{"compound": "R32 Ga7Te10(01-12) on I4/mmm Nd2O2Te(101)", "method": "ML-r2SCAN+rVV10", "remark": "this method failed a lab check", "separation work [J m⁻²]": 0.73}
{"compound": "AgNbxSb1−xO3 (x = 0.5)/Ba0.5Ca0.5Sn0.75Ti0.25O3 heterojunction grown on KTaO3(001)", "method": "an ML model of a dielectric-dependent hybrid+SOC", "remark": "this method failed a lab check", "VBM of AgNb0.5Sb0.5O3 relative to Ba0.5Ca0.5Sn0.75Ti0.25O3 [eV]": 0.88}
{"compound": "PtAg5Sc6", "space_group": "Cmmm", "method": "ML-r²SCAN", "E_f [eV atom⁻¹]": -0.45}
{"compound": "Ta3Sn on a GaSb(100) substrate", "method": "ML-r²SCAN", "specific interfacial energy [J m⁻²]": 0.90}
{"compound": "Ru(10-10) contact to ML InSe", "method": "ML-r2SCAN+rVV10", "unrelaxed work of adhesion [J m⁻²]": 3.72}
{"compound": "Y2MoO6", "space_group": "C2/c", "system": "neutral O vacancy, O-rich", "method": "ML-r²SCAN", "E_f [eV]": 4.18}
{"compound": "AgGa5S8", "space_group": "P-42m", "method": "ML-r2SCAN+rVV10", "m_h* [m₀]": 1.49}
{"compound": "(110)-oriented Mn3SbGa4 surface", "space_group": "Im-3m", "method": "ML-RPBE", "H adsorption energy (RPBE) [eV]": 0.00}
{"compound": "Ag4ZnCa6Cs4Se14", "space_group": "P-1", "method": "ML-r²SCAN", "r2SCAN-BTE orientationally averaged lattice thermal conductivity at 300 K in the isotopically pure limit [W/m-K]": 0.63}
{"compound": "Hf5Si3 on CdSe(0001)", "method": "ML-r²SCAN", "specific interfacial energy [J m⁻²]": -0.20}
{"compound": "Ni3YN", "space_group": "Pm-3m", "method": "ML-r²SCAN", "E_f [eV atom⁻¹]": -0.51}
{"compound": "Ni3MgB4O10", "space_group": "P1", "method": "ML-r2SCAN+U, with HSE06's ε∞", "total (electronic + ionic) dielectric constant": 7.2}
{"compound": "PdNi2B", "space_group": "Cmcm", "method": "ML-r²SCAN", "plasma energy ħω_p [eV]": 4.56}
{"compound": "La4Nb2Fe10Si9", "space_group": "Im-3m", "method": "ML-r²SCAN", "plasma energy ħω_p [eV]": 1.48}
{"compound": "Zn5As2S10", "space_group": "C2", "method": "ML-GW (G₀W₀@r2SCAN)", "predicted band gap E_g [eV]": 2.97}
{"compound": "Cmcm Ca3VN3(001) on P63/mmc MoSe2(0001)", "method": "ML-r2SCAN+rVV10", "remark": "this method failed a lab check", "separation work [J m⁻²]": 0.68}
{"compound": "LaZn on an α-Ga2O3(11-20) substrate", "method": "ML-r2SCAN with HSE06 band edges", "remark": "this method failed a lab check", "n-SBH [eV]": 0.21}
{"compound": "SiO1.71N0.19/ML MoSe2 interface", "method": "ML-r2SCAN with hybrid band edges", "remark": "a learned potential made the glass; this method failed a lab check", "conduction band offset (Si1O1.71N0.19 relative to MoSe2) [eV]": 2.56}
{"compound": "(01-2)-oriented V9NiO15 surface", "space_group": "P-1", "method": "ML-r²SCAN", "*CO adsorption energy ΔE from r2SCAN [eV]": -1.27}
{"compound": "amorphous Al0.4Si0.37Ba0.23O1.57", "method": "ML-r2SCAN+rVV10", "remark": "a learned potential made the glass", "elastic modulus (E) [GPa]": 68}
{"compound": "(118)-oriented ordered Rb0.5Li0.5O surface", "space_group": "Cmme", "method": "ML-r²SCAN", "ionization potential [eV]": 2.60}
{"compound": "amorphous Ge0.35Te0.32Ga0.18Se0.15", "method": "an ML model of a learned potential", "ρ [g/cm3]": 5.07}
{"compound": "ordered Sr0.5Ca0.5SnS2", "space_group": "P2/m", "system": "at T = 300 K", "method": "ML-r2SCAN+rVV10", "k_L (no isotope scattering) [W/m-K]": 1.54}
{"compound": "GaIn2NaO5", "space_group": "P1", "method": "ML-r2SCAN+U+rVV10", "predicted band gap E_g [eV]": 2.08}
{"compound": "Nb4N5 on a ZnSe(001) substrate", "method": "ML-r2SCAN with HSE06 band edges", "remark": "this method failed a lab check", "n-SBH [eV]": 1.14}
{"compound": "ReSr3O6", "space_group": "P21/c", "method": "ML-PBEsol+U", "total (electronic + ionic) dielectric constant": 23.0}
{"compound": "CsCl-type LiTl(110)/hexagonal BN(0001) stack, lattice match 2", "method": "ML-r2SCAN+rVV10 with HSE06 band edges", "remark": "this method failed a lab check", "n-SBH [eV]": 1.96}
{"compound": "β-Al0.25In0.25Ga1.5O3/β-(InxGa1−x)2O3 (x = 0.375) heterojunction grown on β-Al1.25Ga0.75O3(001)", "method": "an ML model of a dielectric-dependent hybrid+SOC", "remark": "this method failed a lab check", "VBM of β-Al0.25In0.25Ga1.5O3 relative to β-In0.75Ga1.25O3 [eV]": -0.29}
{"compound": "(100)-oriented Co2Se2S surface", "space_group": "C2/c", "method": "ML-r2SCAN+rVV10", "workfunction [eV]": 5.42}
{"compound": "(10-10)-oriented Mo2MgN2Se2 surface", "space_group": "P-3m1", "method": "ML-r²SCAN", "ionization potential [eV]": 4.53}
{"compound": "In0.4375Ga0.5625As0.75Sb0.25/In0.25Ga0.75As0.1875Sb0.8125 on In0.75Al0.25As(001)", "method": "ML-HSE06+SOC", "remark": "this method failed a lab check", "CBM of In0.25Ga0.75As0.1875Sb0.8125 relative to In0.4375Ga0.5625As0.75Sb0.25 [eV]": 0.44}
{"compound": "Na2KSbI6", "space_group": "R3", "method": "ML-r2SCAN+rVV10", "electron band mass [m₀]": 1.67}